A fitted model's guesses for known or invented materials (not first-principles results):

We ran ML-r2SCAN+rVV10 on AlInS$_{2}$Te (Cmc2$_{1}$) and found that its universal anisotropy index A^U is 1.99.
We ran ML-r2SCAN+rVV10 on SnGe30H34N3Cl4O4 (R3) and found that its universal anisotropy index A^U is 0.88.
When Al$_{2}$Mn$_{4}$W (P4/mmm) is calculated with ML-r²SCAN, the universal anisotropy index A^U is 1.34.
When Ba$_{2}$CuGa$_{4}$Pd$_{3}$ (P-4m2) is calculated with ML-r²SCAN, the universal anisotropy index A^U is 3.0.